ML-r2SCAN+rVV10 gives Ba4PoAs2 in I-42d a ΔEf of -1.53 eV atom⁻¹. ML-r2SCAN gives Sr₃CaMn₂O₅S₂ in I4̄m2 a ΔEf of -2.52 eV atom⁻¹. ML-r2SCAN gives NaMg₆ScS₈ in Fm3̄m a ΔEf of -1.72 eV atom⁻¹. ML-r2SCAN predicts that Ag₂HgSe₂ in P2/m has a ΔEf of -0.15 eV atom⁻¹. ML-r2SCAN gives Pd8Zn2Sb in Pnma a ΔEf of -0.41 eV atom⁻¹. ML-r2SCAN+rVV10 predicts that Y4VTeAs9S21 in Fddd has a ΔEf of -0.80 eV atom⁻¹. ML-r2SCAN predicts that NaEuPtH₆ in F4̄3m has a ΔEf of -0.48 eV atom⁻¹. ML-r2SCAN+U gives Li₃Mn(PO₄)₂ in C2/c a ΔEf of -2.52 eV atom⁻¹. ML-r2SCAN predicts that Nd2Nb2O7Cl2 in C2/m has a ΔEf of -3.19 eV atom⁻¹. ML-r2SCAN predicts that Na₈ZnCd₃Te₄S₄ in Pc has a ΔEf of -1.03 eV atom⁻¹. ML-r2SCAN+U gives Mg₃Co(SeO₃)₄ in P1̄ a ΔEf of -1.68 eV atom⁻¹. ML-r2SCAN predicts that PbCH₅SBr₃ in Pm has a ΔEf of -0.48 eV atom⁻¹. ML-HSE06+D3 predicts that LiNa2PSe4 in I-4 has a ΔEf of -0.86 eV atom⁻¹. ML-r2SCAN gives TbFe₄B in P4̄2m a ΔEf of -0.12 eV atom⁻¹. ML-r2SCAN+rVV10 gives BaLaV4GaGe in C2/m a ΔEf of -0.26 eV atom⁻¹. ML-HSE06 predicts that Sr₃P₆O₆N₈ in R32 has a ΔEf of -1.67 eV atom⁻¹. ML-r2SCAN predicts that La₃Sm₅Ti₄Tl₃Co₄ in P4mm has a ΔEf of -0.23 eV atom⁻¹. ML-r2SCAN predicts that CaMnHf₂Se₆ in P1̄ has a ΔEf of -1.54 eV atom⁻¹. ML-r2SCAN predicts that Ca₂Ag₃HAs₄ in P4̄m2 has a ΔEf of -0.42 eV atom⁻¹. ML-r2SCAN predicts that Mg₂Al₈Cu₂₄Ge in P3m1 has a ΔEf of -0.15 eV atom⁻¹. ML-r2SCAN+rVV10 predicts that RhZn2Sb in P-1 has a ΔEf of -0.29 eV atom⁻¹. ML-r2SCAN predicts that Mn3Si8Cu48 in Pm has a ΔEf of -0.03 eV atom⁻¹. ML-r2SCAN+U predicts that K₂Pu(PO₄)₂ in P3̄ has a ΔEf of -2.82 eV atom⁻¹. ML-r2SCAN gives CaSc₂In₉ in P4/mmm a ΔEf of -0.41 eV atom⁻¹.